Machine-learning estimates, not calculations

compound	functional	remark	result
I4/mmm BaO2(110) on F-43m AlSb(111)B	ML-r2SCAN+rVV10	-	work of interfacial separation 1.29 J m-2
zabuyelite-type Li<sub>2</sub>CO<sub>3</sub>(001)/In(101) interface	ML-r2SCAN+rVV10	this method failed a lab check: a work of adhesion's change between two substrates	work of separation (WoS) 0.35 J m-2
TiTc(111) (Pm-3m) grown on VTc(100) (Pm-3m)	ML-r2SCAN+rVV10	-	work of interfacial separation 5.66 J m-2
R-3m Y2C(0001) on Pna21 MgSiN2(100)	ML-r2SCAN+rVV10	this method failed a lab check: work of separation	work of interfacial separation 2.38 J m-2
MnO<sub>2</sub>(100) (P4<sub>2</sub>/mnm) grown on SnO<sub>2</sub>(110) (P4<sub>2</sub>/mnm)	ML-r2SCAN+rVV10	-	work of interfacial separation 1.34 J m-2
Tb(0001) (P6<sub>3</sub>/mmc) grown on Sc<sub>3</sub>InN(110) (Pm-3m)	ML-r2SCAN+rVV10	-	work of interfacial separation 2.3 J m-2
LaB<sub>6</sub>(111) (Pm-3m) grown on Ag<sub>2</sub>SeO<sub>4</sub>(001) (Fddd)	ML-r2SCAN+rVV10	this method failed a lab check: work of separation	work of interfacial separation 1.41 J m-2
CaMoO<sub>4</sub>(101) (I4<sub>1</sub>/a) grown on SrMg<sub>2</sub>N<sub>2</sub>(0001) (P-3m1)	ML-r2SCAN+rVV10	-	work of interfacial separation 1.04 J m-2
Fm-3m Rh(110) on I-42d CuBSe2(101)	ML-r2SCAN+rVV10	this method failed a lab check: work of separation	work of interfacial separation 2.58 J m-2
FeNi<sub>3</sub>(110) (Pm-3m) grown on Cu<sub>2</sub>SiS<sub>3</sub>(010) (Cc)	ML-r2SCAN+rVV10	this method failed a lab check: work of separation	work of interfacial separation 2.75 J m-2
Li(110) (Im-3m) grown on Ni<sub>3</sub>Se<sub>2</sub>(10-11) (R32)	ML-r2SCAN+rVV10	-	work of interfacial separation 1.8 J m-2
Pm-3m PdCu3(111) on F-43m CdSe(100)	ML-r2SCAN+rVV10	this method failed a lab check: work of separation	work of interfacial separation 1.58 J m-2
ZrB<sub>2</sub>(10-11) (P6/mmm) grown on Gd<sub>2</sub>BiO<sub>2</sub>(101) (I4/mmm)	ML-r2SCAN+rVV10	-	work of interfacial separation 1.61 J m-2
Mo<sub>3</sub>Ge(110) (Pm-3n) grown on Cr<sub>2</sub>AlC(0001) (P6<sub>3</sub>/mmc)	ML-r2SCAN+rVV10	-	work of interfacial separation 5.09 J m-2
MoGe<sub>2</sub>(001) (Pnma) grown on CaH<sub>2</sub>(001) (Pnma)	ML-r2SCAN+rVV10	this method failed a lab check: work of separation	work of interfacial separation 1.7 J m-2
Mo<sub>3</sub>B<sub>2</sub>(100) (P4/mbm) grown on Fe<sub>3</sub>Al<sub>2</sub>Si<sub>3</sub>(001) (P-1)	ML-r2SCAN+rVV10	this method failed a lab check: work of separation	work of interfacial separation 5.46 J m-2
Hf<sub>5</sub>Ge<sub>3</sub>(10-11) (P6<sub>3</sub>/mcm) grown on SrZrN<sub>2</sub>(10-14) (R-3m)	ML-r2SCAN+rVV10	this method failed a lab check: work of separation	work of interfacial separation 2.01 J m-2
wurtzite-type AlN(11−20)/Sr(001) interface	ML-r2SCAN+rVV10	this method failed its lab check	work of separation (WoS) 1.24 J m-2
Co(111) (Fm-3m) grown on La<sub>2</sub>Pd<sub>2</sub>O<sub>5</sub>(100) (P4<sub>2</sub>/m)	ML-r2SCAN+rVV10	this method failed a lab check: work of separation	work of interfacial separation 1.46 J m-2
A-type sesquioxide-type La<sub>2</sub>O<sub>3</sub>(0001)/Al<sub>3</sub>Sc(111) interface	ML-r2SCAN+rVV10	this method failed a lab check: a work of adhesion's change between two substrates	work of separation (WoS) 1.17 J m-2
KErS<sub>2</sub>(10-14) (R-3m) grown on ZnSnAs<sub>2</sub>(110) (I-42d)	ML-r2SCAN+rVV10	-	work of interfacial separation 0.53 J m-2
BaTiO<sub>3</sub>(100) (P4mm) grown on BiI<sub>3</sub>(01-12) (R-3)	ML-r2SCAN+rVV10	-	work of interfacial separation 0.42 J m-2
P-3m1 SrZn2P2(0001) on Ibam Ba2ZnSb2(110)	ML-r2SCAN+rVV10	-	work of interfacial separation 0.64 J m-2
AlB<sub>2</sub>(10-12) (P6/mmm) grown on Hf<sub>2</sub>Si(211) (I4/mcm)	ML-r2SCAN+rVV10	-	work of interfacial separation 3.7 J m-2